Surrogate-model predictions

4H-silicon carbide (space group No. 186), Mg-O pair (Mg(C)–O(C)) / ML-estimated DFT-HSE06 / E_bind (EF at the CBM, energy released on pairing): 1.45 eV
monoclinic HfO2 (space group P21/c), Al on Hf's site next to interstitial O / ML-DFT-HSE06 / E_bind ((Al(Hf)–Oᵢ) (q = -1) formed from Al(Hf) (q = -1) + Oᵢ (q = 0), energy released on pairing): 0.63 eV
α-aluminum oxide (space group No. 167), Hf-Sn pair (Hf(Al)–Sn(Al)) / surrogate DFT-HSE06 / E_bind ((Hf(Al)–Sn(Al)) (q = +2) formed from Hf(Al) (q = +1) + Sn(Al) (q = +1), energy released on pairing): -0.41 eV
gallium(III) nitride, In-Re pair (In(Ga)–Re(Ga)) / estimated DFT-HSE06 / E_bind ((In(Ga)–Re(Ga)) (q = 0) formed from In(Ga) (q = 0) + Re(Ga) (q = 0), energy released on pairing): 0.09 eV
C (space group Fd-3m), In on C's site next to Mg on C's site / ML-estimated DFT-HSE06 / E_bind ((In(C)–Mg(C)) (q = +2) formed from In(C) (q = +1) + Mg(C) (q = +1), energy released on pairing): 6.11 eV
silicon, interstitial Na atom complexed with an interstitial vanadium atom / estimated DFT-HSE06 / E_bind ((Naᵢ–vanadiumᵢ) (q = +2) formed from Naᵢ (q = +1) + vanadiumᵢ (q = +1), energy released on pairing): -0.06 eV
monoclinic IGZO (space group No. 10), Fe-F pair (Fe(In)–Fᵢ), ordered alloy phase / ML-DFT-HSE06 / E_bind (EF at midgap, energy released on pairing): 0.15 eV
beta-gallium(III) oxide (space group No. 12), S-Co pair (S(O)–Coᵢ) / ML-predicted DFT-HSE06 / E_bind ((S(O)–Coᵢ) (q = +4) formed from S(O) (q = +2) + Coᵢ (q = +2), energy released on pairing): -1 eV
cubic scandia (space group No. 206), Br-vacancy pair (Br(O)–V(O)) / surrogate DFT-HSE06 / E_bind ((Br(O)–V(O)) (q = 0) formed from Br(O) (q = 0) + V(O) (q = 0), energy released on pairing): 0.75 eV
monoclinic zirconium dioxide, Ni-Si pair (Ni(Zr)–Si(O)) / ML-DFT-HSE06 / E_bind ((Ni(Zr)–Si(O)) (q = +4) formed from Ni(Zr) (q = -2) + Si(O) (q = +6), energy released on pairing): 4.09 eV
c-indium(III) oxide, Ca-Sn pair (Ca(In)–Sn(In)) / surrogate DFT-HSE06 / E_bind ((Ca(In)–Sn(In)) (q = 0) formed from Ca(In) (q = -1) + Sn(In) (q = +1), energy released on pairing): 0.47 eV
HfZrO4 (space group Pc), N on O's site next to Y on Hf's site, an ordered alloy / estimated DFT-HSE06 / E_bind (EF at the CBM, energy released on pairing): -0.38 eV